# Predictions of a model fitted to DFT (not simulated directly)

Calculations on SrB₂O₄ (R3c, rhombohedral) with ML-DFT-HSE06 (remark: without LO-TO splitting) yield a highest optical phonon frequency at Γ of 1515 cm⁻¹. Calculations on KPt₄P₄ (P4̄2₁m, tetragonal) with ML-DFT-r2SCAN yield a heat of formation of -0.59 eV atom⁻¹. Calculations on the (111̄) face of Rb₂TmTi₂ClO₆ (C2/m, monoclinic) with ML-DFT-r2SCAN yield a specific surface energy of 0.61 J/m^2. Calculations on the (11-20) surface of MnFeIn2O6 (P31m) with ML-DFT-r2SCAN yield an IP of 5.34 eV. Calculations on non-crystalline (Ta₂O₅)₀.₈₂(La₂O₃)₀.₁₈ with ML-r²SCAN+rVV10 (remark: a learned potential made the glass) yield an E of 86 GPa. With ML-DFT-PBEsol, we obtain for ScMg3W6As8 (P1) an elastic shear modulus of 65 GPa. Calculations on the (112̄) face of C₁₇H₁₉NO₂ (P2₁, monoclinic) (from the bulk band edges) with ML-DFT-r2SCAN yield an IP of 5.59 eV. Calculations on Pd₃Si (Cmmm, orthorhombic) with ML-DFT-r2SCAN yield a bulk modulus of 180 GPa. Calculations on K₂V₂Cr₄RuO₁₃ (P2₁/m, monoclinic) with ML-DFT-r2SCAN yield a predicted bandgap of 0.80 eV. With ML-DFT-r2SCAN, we obtain for Sr₄Ni₂O (Amm2, orthorhombic) a predicted bandgap of 0.00 eV. With ML-DFT-r2SCAN, we obtain for the a-SiO₂/Zn₃W interface (remark: a learned potential made the glass; this method failed a lab check) a WF_eff of 3.99 eV. Calculations on Co and Sn on each other's sites in Y₄CoSn (C2/c, monoclinic) (charge: 0) with ML-DFT-r2SCAN yield an energy cost of swapping two nearby atoms of 1.35 eV. Calculations on Mgᵢ in SrNb₈O₁₄ (Pbam, orthorhombic) with an ML model of the study of a defect (r²SCAN, against HSE06's band edges) (remark: further charges may be stable) yield a defect formation energy at mid-gap under the most favorable growth conditions of 0.31 eV. Calculations on Al and Nb on each other's sites in Ti₈Nb₆Al (R3̄, rhombohedral) (charge: 0) with ML-DFT-r2SCAN yield an energy cost of swapping two nearby atoms of -0.10 eV. With ML-r²SCAN+rVV10, we obtain for Sb(0001) bonded to Ti₂N(111) (remark: this method failed a lab check) a reversible work per unit area to separate the interface into two free surfaces of 1.31 J/m^2. With ML-DFT-HSE06, we obtain for K₂Ca(TeO₃)₂ (R3̄m, rhombohedral) a predicted bandgap of 4.91 eV.